# Properties predicted by machine learning for materials that may not exist (not calculations)

We ran ML-r2SCAN+U on TaO(SO4) (space group Pnma) and found that its effective mass of holes is 3 m₀.
When (ClF2)(BF4) (space group P21/c) is calculated with ML-r2SCAN+rVV10, the effective mass of holes is 30 m₀.
When RbH2SbO4 (space group P-1) is calculated with ML-r²SCAN, the effective mass of holes is 15 m₀.
When BaSrYb2Ga10O20 (space group P21/c) is calculated with ML-r²SCAN, the effective mass of holes is 20 m₀.
When Al5As3Te3 (space group Pmm2) (carriers: holes) is calculated with ML-HSE06 with spin-orbit coupling where it matters, averaged at 300 K, over all directions, the avg. mh* at the HSE06 level is 0.5 m₀.
We ran ML-r²SCAN on WCs3H7 (space group Fmm2) and found that its effective mass of holes is 13 m₀.
We ran ML-r2SCAN+rVV10 on Li5HF4 (space group I4/m) and found that its effective mass of holes is 2.4 m₀.
We ran ML-r²SCAN on VSr2SiF13 (space group R-3) and found that its effective mass of holes is 11 m₀.